A fitted model's guesses for possibly hypothetical materials:

triclinic Hf2ZrAl3Si3Ni2 in #2 / ML-r2SCAN / interband ε2 (1.25 eV) 26
monoclinic Y6Te4OsBr12 in #14 / ML-r2SCAN+rVV10 / estimated band gap with spin-orbit coupling 1.3 eV